Surrogate-model predictions

formula; space group; case; functional; migration barrier [eV]
SiC; F-43m; In migration by the interstitial mechanism, 3C, charge +1; surrogate r²SCAN; 2.43
bixbyite Y2O3; -; O-vacancy-assisted migration of O-site S, neutral charge state; ML-estimated HSE; 2.98
corundum Al2O3; -; diffusion of interstitial Au, 2+ charge state; ML-HSE; 2.18
zincblende GaSb; -; diffusion of interstitial Cd, 2+ charge state; ML-estimated r²SCAN; 0.51
fluorite-type CaF2; -; diffusion of interstitial Hf, 2+ charge state; estimated r²SCAN; 2.19
zincblende CdTe; -; Te-vacancy-assisted migration of Te-site S, 1+ charge state; ML-r²SCAN; 1.41
tetragonal ZrO2; -; Zr-vacancy-assisted migration of Zr-site Ge, 4- charge state; ML-HSE; 2.93